Machine-learning estimates, not calculations

At the ML-estimated HSE06 level, the Nb_Hf-Ti_Hf pair in polar orthorhombic HfO2 (remark: shallow levels aren't counted) shows a transition level for -1/-2 relative to the VBM of 4.7 eV.

According to ML-HSE06, the 1NN complex of one Si atom in an interstitial position with the Cl-on-C substitution in 4H-SiC (space group P63mc) has an energy gain upon Cl_C(+2) + Si_i(+1) → Cl_C–Si_i(+3) of -0.21 eV.

According to estimated HSE06, substitutional Ca on the Zr site with a single In atom replacing Zr as its nearest neighbour in monoclinic ZrO2 (space group P21/c) has a reaction energy gain for Ca_Zr(-2) + In_Zr(-1) → Ca_Zr–In_Zr(-3) of -0.27 eV.

At the estimated HSE06 level, Si on Ga's site next to interstitial C in wurtzite GaN (remark: shallow levels aren't counted) shows a transition level above valence band (+3/+2) of 0.56 eV.